Zn15Sn16GeO48 in R3 by ML-HSE06 => predicted E_gap 1.56 eV
LiCa2LuNb3Co8S19 in P-4m2 by ML-HSE06 => predicted E_gap 1.03 eV
CoNb4N6 in C2/m, #12 by ML-HSE06 => predicted E_gap 0.00 eV
Hg2Cd2ZnSe5 in C2 by ML-GW (G0W0@r²SCAN) => predicted E_gap 0.94 eV
Gd2Sr3P in P-62m, #189 by ML-HSE06 => predicted E_gap 0.00 eV
SnAg6Be3Ge2Se12 in I-4, #82 by ML-GW (G0W0@r²SCAN) => predicted E_gap 1.57 eV
CoGd5GeSb8 in Cm, #8 by ML-HSE06 => predicted E_gap 0.00 eV
Cs4PH2I3 in Fmm2, #42 by ML-HSE06 => predicted E_gap 3.31 eV
K6CeNp2U6S18 in P21212 by ML-HSE06 => predicted E_gap 0.93 eV
Pb2Rb2O3 in Pmna, #53 by ML-HSE06 => predicted E_gap 2.84 eV
YNaP2S6 in C2, #5 by ML-DD-r²SCANH with spin-orbit coupling => predicted E_gap 4.30 eV
Nb2CdO6 in P-31m, #162 by ML-HSE06 => predicted E_gap 4.49 eV
CaCsAsO4 in P21/m, #11 by ML-HSE06 => predicted E_gap 5.81 eV
AgGa7Be2SeS4 in Pmn21, #31 by ML-DD-r²SCANH with spin-orbit coupling => predicted E_gap 1.09 eV
Y2RaF8 in C2/m, #12 by ML-HSE06 => predicted E_gap 9.43 eV
Zn2BaN2 in I41/amd, #141 by ML-HSE06 => predicted E_gap 1.83 eV
Ca6TeRh2O5 in Cmcm by ML-HSE06 => predicted E_gap 0.00 eV
ZrNa3F7 in Cm, #8 by ML-HSE06 => predicted E_gap 8.50 eV
Nd2OSF2 in P63/m, #176 by ML-HSE06 (remark: 4f levels left out) => predicted E_gap 4.11 eV
Rb3Cd2NiSeO3 in C2/c by ML-HSE06 => predicted E_gap 2.14 eV
PuNaO2F in Ima2, #46 by ML-DD-RSH-CAM with spin-orbit coupling => predicted E_gap 4.59 eV
MgLa2BaS5 in I-42m, #121 by ML-G0W0 with spin-orbit coupling => predicted E_gap 2.96 eV
Ga3SbAs2 in Cmc21, #36 by ML-HSE06 => predicted E_gap 1.14 eV
Pb2Se5 in P1, #1 by ML-HSE06 => predicted E_gap 0.80 eV